# Neural-network predictions for real and hypothetical materials

TiBe gate electrode on amorphous ZrO2; ML-r2SCAN (remark: a learned potential made the glass); unrelaxed W_sep: 4.29 J/m²